## CsRbBr2 (cesium rubidium bromide) in No. 166
ML-r²SCAN+rVV10 results
formation energy with spin-orbit coupling: -2.0 eV/atom